Formula; Space group; System; Theory; Formation energy [eV]
Li21S40Se4W11; P1; neutral Li-site vacancy, in the lithium-rich limit; ML-DFT-r2SCAN; 2.88
CaRu3; Pm-3m; neutral Ru vacancy, Ru-rich; ML-DFT-r2SCAN; 0.16
YMgAlPdPt; I4mm; neutral Pd vacancy, Pd-rich; ML-DFT-r2SCAN; 1.80
NO2Zr6; Pnnm; neutral N-site vacancy, in the nitrogen-rich limit; ML-DFT-r2SCAN; 3.91
Cu7In8Pt; P-1; neutral Cu-site vacancy, in the copper-rich limit; ML-DFT-r2SCAN; 0.17
Hf2Mo7Ni3W2; Cmmm; neutral Mo-site vacancy, in the molybdenum-rich limit; ML-DFT-r2SCAN; 2.54
Au2Ba3; R-3; neutral Ba-site vacancy, in the barium-rich limit; ML-DFT-r2SCAN; 1.19
KCdFe2Te5Se; P213; neutral Se vacancy, Se-rich; ML-DFT-r2SCAN; 1.85
CuNSc3; Cmcm; neutral N-site vacancy, in the nitrogen-rich limit; ML-DFT-r2SCAN; 4.46
Br3Cd2Cl4Rb3; Immm; neutral Cl-site vacancy, in the chlorine-rich limit; ML-r2SCAN+rVV10; 3.32
Ca3O6RhSc; R-3c; neutral Sc-site vacancy, in the scandium-rich limit; ML-DFT-r2SCAN; 9.67
Cu3In3Se8Si; P-4; neutral Se-site vacancy, in the selenium-rich limit; ML-r2SCAN+rVV10; 2.16
CuMoSe4; Amm2; neutral Cu-site vacancy, in the copper-rich limit; ML-r2SCAN+rVV10; 1.04
C23H38N2O; C2; neutral H-site vacancy, in the hydrogen-rich limit; ML-DFT-r2SCAN; 1.38
Ag4Ge2S2SbSc3Te6; Imm2; neutral S-site vacancy, in the sulfur-rich limit; ML-DFT-r2SCAN; 3.27
CuS3Sb; P21/c; neutral Sb-site vacancy, in the antimony-rich limit; ML-r2SCAN+rVV10; 1.31